Machine-learning estimates, not calculations

compound	theory	remark	ideal work of separation [J/m²]
Imma BaAg$_{2}$ (011)/P6/mmm ThIr$_{5}$ (0001) stack	ML-r²SCAN+rVV10	-	2.81
Fm$\bar{3}$m Pd (111)/F$\bar{4}$3m CdTe (111)B stack	ML-r²SCAN+rVV10	this method failed a lab check: work of separation	1.85
Pnma FeB (110)/I4/mmm Sr$_{2}$TiO$_{4}$ (001) stack	ML-r²SCAN+rVV10	this method failed a lab check: work of separation	1.39
Fm-3m Al(111) on Imma Zn2SnO4(100) [spinel (110)]	ML-r²SCAN+rVV10	this method failed a lab check: work of separation	1.85
Fd$\bar{3}$m LaPt$_{2}$ (111)/Cmcm Fe$_{3}$Al$_{2}$Si$_{4}$ (010) stack	ML-r²SCAN+rVV10	-	3.08
Im$\bar{3}$m Ir$_{3}$Ge$_{7}$ (100)/F$\bar{4}$3m CuI (100) stack	ML-r²SCAN+rVV10	this method failed a lab check: work of separation	1
I4$_{1}$/amd Mo$_{2}$N (100)/R$\bar{3}$m KYS$_{2}$ (10$\bar{1}$4) stack	ML-r²SCAN+rVV10	this method failed a lab check: work of separation	1
P6$_{3}$/mmc Co (10$\bar{1}$1)/P6/mmm YSi$_{2}$ (10$\bar{1}$1) stack	ML-r²SCAN+rVV10	-	3.31
F$\bar{4}$3m TmNiSb (110)/Pm$\bar{3}$m BaZrO$_{3}$ (110) stack	ML-r²SCAN+rVV10	-	1.84
Im$\bar{3}$m Fe (110)/Cmc2$_{1}$ Si$_{2}$N$_{2}$O (100) stack	ML-r²SCAN+rVV10	this method failed a lab check: work of separation	2.67
P-3m1 SrZn2As2(10-11) on P4/nmm BiOI(001)	ML-r²SCAN+rVV10	-	0.37
P2$_{1}$/c LaVO$_{4}$ (011)/Pbam Ca$_{2}$SnO$_{4}$ (111) stack	ML-r²SCAN+rVV10	-	1.18
R32 Ni$_{3}$Se$_{2}$ (10$\bar{1}$1)/Fm$\bar{3}$m SrS (100) stack	ML-r²SCAN+rVV10	this method failed a lab check: work of separation	0.97
F$\bar{4}$3m CdTe (110)/P$\bar{3}$m1 CaCd$_{2}$Sb$_{2}$ (10$\bar{1}$1) stack	ML-r²SCAN+rVV10	-	0.39
P63/mmc Hf(0001) on Fm-3m Au(110)	ML-r²SCAN+rVV10	-	4.12
P$\bar{3}$m1 Ta$_{2}$C (0001)/Pnma SrH$_{2}$ (100) stack	ML-r²SCAN+rVV10	this method failed a lab check: work of separation	1.85
Pm$\bar{3}$m Ni$_{3}$Ge (111)/P$\bar{3}$m1 MgBe$_{2}$N$_{2}$ (0001) stack	ML-r²SCAN+rVV10	this method failed a lab check: work of separation	1.29
Pm-3m MgPd(100) on P-3m1 HfS2(0001)	ML-r²SCAN+rVV10	this method failed a lab check: work of separation	1.23
P6$_{3}$/mcm Sc$_{5}$Si$_{3}$ (0001)/Fm$\bar{3}$m HfC (100) stack	ML-r²SCAN+rVV10	-	1.98
P6/mmm ZrB2(0001) on P4/nmm PrOCl(001)	ML-r²SCAN+rVV10	this method failed a lab check: work of separation	0.95
Fm$\bar{3}$m LaSb (100)/P2$_{1}$/c TaON (11$\bar{1}$) stack	ML-r²SCAN+rVV10	this method failed a lab check: work of separation	0.97
Pm-3m ThRh3(111) on Im-3m Cr(100)	ML-r²SCAN+rVV10	-	3.57
Pm$\bar{3}$m Ca$_{3}$PN (110)/Cmce BaSiN$_{2}$ (010) stack	ML-r²SCAN+rVV10	-	0.84
Fm$\bar{3}$m Co (111)/I4$_{1}$/amd Mg$_{2}$NF (100) stack	ML-r²SCAN+rVV10	this method failed a lab check: work of separation	1.56